Neural-network predictions for real and hypothetical materials (not calculations)

Compound, Space group, Functional, Interband contribution to ε2 at 0.5 eV
Sc5In2Sn8Os6, Pmmn, ML-r2SCAN meta-GGA, 35.1
Ge2P, P-3m1, ML-r2SCAN meta-GGA, 1.67
Ca2AlSbAs, P4/mmm, ML-r2SCAN meta-GGA, 4.6
Ir2ZrZn, P2, ML-r2SCAN meta-GGA, 48
ZrPt4Al2, P21/m, ML-r2SCAN meta-GGA, 47
CaLaRh, Pnma, ML-r2SCAN meta-GGA, 58
Pr2Mn3Cu9As7, P-6, ML-r2SCAN meta-GGA, 11.4
La2RhZn3, Pbcm, ML-r2SCAN meta-GGA, 92
Y4PdSi3, P4/mmm, ML-r2SCAN meta-GGA, 37.9
ScPdZr5, Cmmm, ML-r2SCAN+rVV10, 84
Fe3GaBi2, Imm2, ML-r2SCAN meta-GGA, 49
YAsPd, P2_1, ML-r2SCAN meta-GGA, 7.2